Surrogate-model predictions for known or invented materials (not first-principles results):

Calculations on the Pb0.5Sr0.5GeO3/BiAlO3 heterojunction, coherently strained to (001)-oriented SrHfO3 with an ML model of a dielectric-dependent hybrid with spin–orbit coupling (remark: this method failed a lab check) yield an electron barrier from Sr0.5Pb0.5GeO3 into BiAlO3 of 1.07 eV.

With an ML model of a dielectric-dependent hybrid with spin–orbit coupling, we obtain for the Ag0.5K0.5NbO3/AgTaO3 heterojunction, coherently strained to (001)-oriented PbSnO3 (remark: this method failed a lab check) an electron barrier from K0.5Ag0.5NbO3 into AgTaO3 of 0.71 eV.

With an ML model of a dielectric-dependent hybrid with spin–orbit coupling, we obtain for the LaIn0.75Al0.25O3/KSbO3 heterojunction, coherently strained to (001)-oriented SrTiO3 (remark: this method failed a lab check) an electron barrier from LaAl0.25In0.75O3 into KSbO3 of -4.04 eV.

Calculations on the Y0.5La0.5LuO3/PbSnO3 heterojunction, coherently strained to (001)-oriented PbSnO3 with an ML model of a dielectric-dependent hybrid with spin–orbit coupling (remark: this method failed a lab check) yield an electron barrier from La0.5Y0.5LuO3 into PbSnO3 of -3.33 eV.

Calculations on the β-Ga1.5In0.5O3/β-Al1.25In0.5Ga0.25O3 heterojunction, coherently strained to (−201)-oriented β-Ga2O3 with an ML model of a dielectric-dependent hybrid with spin–orbit coupling (remark: this method failed a lab check) yield an electron barrier from β-In0.5Ga1.5O3 into β-Al1.25In0.5Ga0.25O3 of 0.78 eV.

Calculations on NaTa0.25Sb0.75O3/Ba0.5Ca0.5Sn0.75Ti0.25O3 on KTaO3(001) with an ML model of a dielectric-dependent hybrid with spin–orbit coupling (remark: this method failed a lab check) yield an electron barrier from NaTa0.25Sb0.75O3 into Ba0.5Ca0.5Sn0.75Ti0.25O3 of 1.48 eV.

Calculations on LaScO3/Ca0.5Pb0.5SnO3 on PbSnO3(001) with an ML model of a dielectric-dependent hybrid with spin–orbit coupling (remark: this method failed a lab check) yield an electron barrier from LaScO3 into Ca0.5Pb0.5SnO3 of -2.27 eV.

Calculations on the Pb0.5Sr0.5SnO3/CaSnO3 heterojunction, coherently strained to (001)-oriented SrHfO3 with an ML model of a dielectric-dependent hybrid with spin–orbit coupling (remark: this method failed a lab check) yield an electron barrier from Sr0.5Pb0.5SnO3 into CaSnO3 of 0.08 eV.